# Output of a DFT surrogate for known or invented materials

formula, space group, theory, interband ε2 (0.75 eV)
NbAl₁₂Zn₁₂Re, "C2/m, monoclinic", ML-r2SCAN meta-GGA, 57